Q: What does ML-r²SCAN give for orthorhombic Sn3Cs2O7 (100) (Pnma, no. 62)?
A: The γ_surf is 0.38 J m-2.

Q: What does ML-r²SCAN give for TiMg (Pm-3m)?
A: The bulk resistivity at room temperature is 33.6 μΩ·cm.